In place of calculations or measurements, all entries below give a machine-learned model's estimate of what the named method would yield. Some random noise has been added.

The surrogate r2SCAN prediction for the segregation energy (energy change on moving the dopant from inside the semiconductor to its most stable interface site) of the Mo/Si(001) interface with the Al_Si substitutional defect (remark: an idealized interface) is -1.7 eV.
As for Te on a host lattice site at the boundary between Si(001) and a film of Hf2Pd (remark: an idealized interface), the energy of segregation (dopant at the optimal interface site minus dopant in the semiconductor) with surrogate r2SCAN comes out at about -2.3 eV.
For Zn at an interstitial site where amorphous Sc0.9Al0.1O1.5 meets Si(001) (remark: an idealized interface; a learned potential made the glass), the segregation energy at the surrogate r2SCAN level of theory is -2.4 eV.
Applied to In at a site normally held by Si where V meets Si(110) (remark: an idealized interface), surrogate r2SCAN gives the interfacial segregation energy (energy at the preferred interface site, taking the semiconductor interior as zero) as -1.3 eV.
For reference, the surrogate r2SCAN dopant segregation energy for the Ti3Cu4/Ge(001) interface with substitutional Be on the Ge site (remark: an idealized interface) is about -0.9 eV.
The predicted solute segregation energy (energy with the dopant at its preferred interface site less that with it in the semiconductor) for Sb on a host lattice site at the interface of SiGe(001) with an overlayer of Pt (remark: an idealized interface), using surrogate r2SCAN, is about -1.01 eV.
The surrogate r2SCAN result for the interfacial dopant segregation energy of B substituting for Si at the Be/Si(110) interface (remark: an idealized interface) is -0.9 eV.
Within the surrogate r2SCAN approximation, the segregation energy (negative when the best interface site is more stable than a site inside the semiconductor) for the H_i defect sitting between the SrSi film and the Ge(001) surface (remark: an idealized interface) takes the value -0.87 eV.
Note on the W_i defect sitting between the HfSi film and the SiGe(001) surface (remark: an idealized interface): interface segregation energy (referenced to the dopant inside the semiconductor, negative if the best interface site attracts it) with surrogate r2SCAN is about -2.4 eV.
Note on the Ti interstitial at the Ni3Si/Ge(110) interface (remark: an idealized interface): minimum segregation energy (interface minus semiconductor interior, at the most favourable site) with surrogate r2SCAN is -2.60 eV.
The surrogate r2SCAN value of the solute segregation energy (energy with the dopant at its preferred interface site less that with it in the semiconductor) for the Ag interstitial at the SiGe(001) face beneath a layer of Pd2Ge (Fe2P type) (remark: an idealized interface) is -2.3 eV.
The predicted interface segregation energy (referenced to the dopant inside the semiconductor, negative if the best interface site attracts it) for Ta5Si3 on Si(111) with S on a host lattice site at the interface (remark: an idealized interface), using surrogate r2SCAN, is about -2.7 eV.
The segregation energy (best interface site versus semiconductor bulk, negative values favour pile-up) for C at an interstitial site sitting between the GdSi2 (ThSi2 type) film and the Si(110) surface (remark: an idealized interface), according to surrogate r2SCAN, is -2.2 eV.
The surrogate r2SCAN number for the segregation energy per atom (most stable interface position minus a position inside the semiconductor) of the Bi/SiGe(001) interface with the Ni_i defect (remark: an idealized interface) is -0.38 eV.
The surrogate r2SCAN value of the segregation energy (energy change on moving the dopant from inside the semiconductor to its most stable interface site) for a single Zn interstitial at the boundary between Si(111) and a film of W5Si3 (W5Si3 type) (remark: an idealized interface) is -2.1 eV.
